Surrogate-model predictions

ML-predicted r²SCAN+rVV10 predicts that a ditantalum nitride (11-2-1)/titanium dioxide (110) (P42/mnm) stack (remark: this method failed a lab check: work of separation) has a work of interfacial separation of 2.27 J m⁻². ML-predicted r²SCAN+rVV10 predicts that a cubic lanthanum(100)/neodymium diselenide (100) stack (remark: this method failed a lab check: work of separation) has a work of interfacial separation of 1.82 J m⁻². ML-predicted r²SCAN+rVV10 predicts that a chromium monoboride (010)/ruthenium diantimonide (110) stack (remark: this method failed a lab check: work of separation) has a work of interfacial separation of 2.7 J m⁻². ML-predicted r²SCAN+rVV10 gives I-42d CuGaSe2(103) on P-3m1 La2O2Se(01-11) a work of interfacial separation of 0.57 J m⁻². ML-predicted r²SCAN+rVV10 predicts that Pm-3m TiRe(110) on I4/mmm NbPd3(001) has a work of interfacial separation of 5.24 J m⁻². ML-predicted r²SCAN+rVV10 predicts that the osmium(0001)–lead tungstate (101) interface (remark: this method failed a lab check: a work of adhesion's change between two substrates) has a work of separation (WoS) of 0.88 J m⁻². ML-predicted r²SCAN+rVV10 gives a Cu3Sn(001)/titanium trialuminide (001) stack a work of interfacial separation of 2.69 J m⁻². ML-predicted r²SCAN+rVV10 predicts that P-6m2 WN(10-10) on P63mc ZnO(10-10) (remark: this method failed a lab check: work of separation) has a work of interfacial separation of 1.35 J m⁻². ML-predicted r²SCAN+rVV10 predicts that a TiTc(111)/cubic cadmium selenide (111)A stack (remark: this method failed a lab check: work of separation) has a work of interfacial separation of 2.6 J m⁻². ML-predicted r²SCAN+rVV10 gives a Ru5Si3(110)/samarium(0001) stack a work of interfacial separation of 3.99 J m⁻². ML-predicted r²SCAN+rVV10 predicts that a silver metagermanate (011)/magnesium fluoride (100) stack has a work of interfacial separation of 0.79 J m⁻². ML-predicted r²SCAN+rVV10 predicts that a NbIr(110)/holmium(10-10) stack has a work of interfacial separation of 3.83 J m⁻². ML-predicted r²SCAN+rVV10 predicts that an AuZn(110)/SrNbO3(100) stack has a work of interfacial separation of 1.96 J m⁻². ML-predicted r²SCAN+rVV10 gives a Ta3AlC2(0001)/magnesium sulfide (100) stack (remark: this method failed a lab check: work of separation) a work of interfacial separation of 1.62 J m⁻². ML-predicted r²SCAN+rVV10 gives I41/amd Sn(100) on P63mc CdSe(10-10) (remark: this method failed a lab check: work of separation) a work of interfacial separation of 0.53 J m⁻². ML-predicted r²SCAN+rVV10 predicts that a cubic gallium nitride (111)A/silver aluminum telluride (103) stack has a work of interfacial separation of 1.81 J m⁻². ML-predicted r²SCAN+rVV10 gives an yttrium oxyfluoride (0001)/gadolinium niobate (22-1) stack a work of interfacial separation of 1.42 J m⁻². ML-predicted r²SCAN+rVV10 gives P6/mmm TaB2(0001) on P21/m Pt6Si5(001) a work of interfacial separation of 4.59 J m⁻². ML-predicted r²SCAN+rVV10 gives a VIr3(100)/LaZn(110) stack a work of interfacial separation of 4.12 J m⁻². ML-predicted r²SCAN+rVV10 predicts that a Ru7B3(10-10)/scandium diboride (10-11) stack has a work of interfacial separation of 4.3 J m⁻². ML-predicted r²SCAN+rVV10 gives a TbZn(100)/cesium hexafluorogermanate (110) stack (remark: this method failed a lab check: work of separation) a work of interfacial separation of 1.67 J m⁻². ML-predicted r²SCAN+rVV10 gives an α-W(110)/terbium nitride (100) stack (remark: this method failed a lab check: work of separation) a work of interfacial separation of 2.55 J m⁻². ML-predicted r²SCAN+rVV10 predicts that the cobalt aluminide (110)–zirconium disilicide (001) interface (remark: this method has passed no lab check, and failed one on pairs that react) has a work of separation (WoS) of 3.05 J m⁻². ML-predicted r²SCAN+rVV10 predicts that a NbAu2(10-10)/magnesium germanide (110) stack (remark: this method failed a lab check: work of separation) has a work of interfacial separation of 2.8 J m⁻². ML-predicted r²SCAN+rVV10 gives a Pt2Ge(10-11)/gold(100) stack a work of interfacial separation of 2.45 J m⁻². ML-predicted r²SCAN+rVV10 predicts that a β-MoTe2(001)/SrCaGe(100) stack (remark: this method failed a lab check: work of separation) has a work of interfacial separation of 0.79 J m⁻². ML-predicted r²SCAN+rVV10 gives a lead(110)/trigonal germanium dioxide (10-10) stack (remark: this method failed a lab check: work of separation) a work of interfacial separation of 1.6 J m⁻². ML-predicted r²SCAN+rVV10 gives a SrAgP(10-12)/germanium selenide (100) stack a work of interfacial separation of 0.87 J m⁻². ML-predicted r²SCAN+rVV10 predicts that a Pd7Se4(110)/ZrPtGe(001) stack has a work of interfacial separation of 2.76 J m⁻². ML-predicted r²SCAN+rVV10 predicts that Pm-3n Nb3Te(111) on R-3 MgPSe3(0001) (remark: this method failed a lab check: work of separation) has a work of interfacial separation of 2.14 J m⁻². ML-predicted r²SCAN+rVV10 gives C2/c Pd5B2(100) on Fd-3m LuRh2(110) a work of interfacial separation of 3.81 J m⁻². ML-predicted r²SCAN+rVV10 predicts that a dinickel silicide (001)/tantalum(100) stack has a work of interfacial separation of 4.76 J m⁻².